Estimates for ideal, clean interfaces

surrogate r2SCAN+rVV10 run on Cu₆Sn₅(100) (C2/c)/ScAl₃(110) (Pm3̄m) interface finished: work of separation = 2.26 J/m²
surrogate r2SCAN+rVV10 run on TaB₂(101̄1) (P6/mmm)/Sb₂Te₃(0001) (R3̄m) interface (remark: this method failed a lab check: work of separation) finished: work of separation = 0.74 J/m²
surrogate r2SCAN+rVV10 run on LiPb(112̄0) (R3̄m)/AlPO₄(0001) (P3₁21) interface (remark: this method failed a lab check: work of separation) finished: work of separation = 1.24 J/m²
surrogate r2SCAN+rVV10 run on I-42d CuInSe2(110) on Fm-3m PbF2(110) finished: work of separation = 0.63 J/m²
surrogate r2SCAN+rVV10 run on Fd-3m LaMg2(111) on P6/mmm NbB2(0001) finished: work of separation = 4.02 J/m²
surrogate r2SCAN+rVV10 run on ZnSe(110) (F4̄3m)/KErTe₂(101̄4) (R3̄m) interface finished: work of separation = 0.32 J/m²
surrogate r2SCAN+rVV10 run on R32 Ni3S2(10-11) on Fm-3m Rb2SnCl6(110) (remark: this method failed a lab check: work of separation) finished: work of separation = 0.32 J/m²
surrogate r2SCAN+rVV10 run on NbSe₃(001) (P2₁/m)/Ag(111) (Fm3̄m) interface finished: work of separation = 1.01 J/m²
surrogate r2SCAN+rVV10 run on TaN(112̄0) (P6̄2m)/TiAl(001) (P4/mmm) interface finished: work of separation = 5.58 J/m²
surrogate r2SCAN+rVV10 run on Fm-3m BaS(100) on P-3m1 BaMg2As2(10-11) finished: work of separation = 0.77 J/m²
surrogate r2SCAN+rVV10 run on SrZnO₂(101) (Pnma)/CaWO₄(101) (I4₁/a) interface finished: work of separation = 0.87 J/m²
surrogate r2SCAN+rVV10 run on KGa₃(112) (I4̄m2)/CaCl₂(110) (Pnnm) interface finished: work of separation = 0.49 J/m²
surrogate r2SCAN+rVV10 run on TiRe(111) (Pm3̄m)/V₂AlC(0001) (P6₃/mmc) interface finished: work of separation = 5.26 J/m²
surrogate r2SCAN+rVV10 run on TaNi₃(010) (Pmmn)/GeSb₂Te₄(0001) (R3̄m) interface (remark: this method failed a lab check: work of separation) finished: work of separation = 2.21 J/m²
surrogate r2SCAN+rVV10 run on NiAl(110)/Ti-terminated Ti₂GaC(0001) interface (remark: this method has passed no lab check, and failed one on pairs that react) finished: work of separation = 4.21 J/m²
surrogate r2SCAN+rVV10 run on Au(111) (Fm3̄m)/Cu₃Al(100) (Pmmn) interface finished: work of separation = 2.85 J/m²
surrogate r2SCAN+rVV10 run on HfSiS(001) (P4/nmm)/La₂BiO₂(103) (I4/mmm) interface finished: work of separation = 0.76 J/m²
surrogate r2SCAN+rVV10 run on Nb₅B₆(010) (Cmmm)/KAs(001) (P2₁2₁2₁) interface (remark: this method failed a lab check: work of separation) finished: work of separation = 2.65 J/m²
surrogate r2SCAN+rVV10 run on Ta₄AlC₃(0001) (P6₃/mmc)/Si₂N₂O(110) (Cmc2₁) interface (remark: this method failed a lab check: work of separation) finished: work of separation = 2.54 J/m²
surrogate r2SCAN+rVV10 run on Ag(110) (Fm3̄m)/Mg(0001) (P6₃/mmc) interface finished: work of separation = 1.77 J/m²
surrogate r2SCAN+rVV10 run on CoSi₂(111) (Fm3̄m)/Sr₂ZnN₂(001) (I4/mmm) interface (remark: this method failed a lab check: work of separation) finished: work of separation = 1.08 J/m²
surrogate r2SCAN+rVV10 run on P63/mmc TaS2(0001) on P63mc Ru7B3(10-10) finished: work of separation = 2.06 J/m²
surrogate r2SCAN+rVV10 run on I4/mmm In(110) on F-43m TiPtGe(100) (remark: this method failed a lab check: work of separation) finished: work of separation = 1.97 J/m²
surrogate r2SCAN+rVV10 run on TiNiSn(110) (F4̄3m)/Cu₃TaTe₄(110) (P4̄3m) interface finished: work of separation = 1.31 J/m²